ML-DD-RSH-CAM predicts that a missing S atom in tetragonal CaCuSF in P4/nmm, no. 129 (remark: further charges may be stable) has an acceptor level (0/−) above Ev of 3.58 eV.
ML-DFT (r2SCAN) predicts that orthorhombic Nb-Ir-Ti compound Nb3IrTi2 in Fmm2, no. 42 has a shear elastic modulus of 62 GPa.
ML-hybrid DFT (HSE06) predicts that Tl on Ga's site in YTl8In3Ga4Se4S12 in Imm2 (remark: further charges may be stable) has an acceptor level (0/−) above Ev of 0.69 eV.
ML-r2SCAN on a learned potential's paths gives Rh migration by the vacancy mechanism in Rh in P63/mmc (path: the easiest) a diffusion energy barrier of 1.62 eV.
ML-hybrid DFT (HSE06) gives trigonal barium nickel niobate (Ba3NiNb2O9) in P-3m1, no. 164 (remark: without LO-TO splitting) a highest Γ-point phonon frequency of 817 1/cm.
ML-DFT (r2SCAN) predicts that tetragonal Zr4NaO4N in I4/m, no. 87 has a bulk modulus B of 188 GPa.
an ML model of a dielectric-dependent hybrid+SOC predicts that KTaO3/Ca0.5Pb0.5SnO3 on Ba0.5Ca0.5GeO3(001) (remark: this method failed a lab check) has a VBO (KTaO3 − Ca0.5Pb0.5SnO3) of -1.12 eV.
ML-r2SCAN+rVV10 predicts that tetragonal Cu2ZnGeSe4(101)/cubic FeSi(100) (remark: this method failed a lab check) has a work of separation of 1.82 J/m^2.
ML-DFT (r2SCAN) predicts that ScPd on 6H-SiC(0001) has an interfacial energy γ of 1.50 J/m^2.
ML-HSE06 with spin-orbit coupling where it matters, over all directions gives triclinic Ga5IrGe3O15 in P-1, no. 2 a me* of 0.32 m_e.
ML-HSE06+SOC predicts that Zn0.1875Cd0.8125Te/Cd0.0625Mg0.9375Te on Hg0.625Mg0.375Te(001) (remark: this method failed a lab check) has a VBO (Zn0.1875Cd0.8125Te − Cd0.0625Mg0.9375Te) of 0.65 eV.
ML-r2SCAN with HSE06 band edges gives a missing Th atom in triclinic Th4C2Se2SO in P1, no. 1 (in the growth regime where the defect forms most readily) (remark: further charges may be stable) a defect formation energy E^f for a mid-gap Fermi level of 4.60 eV.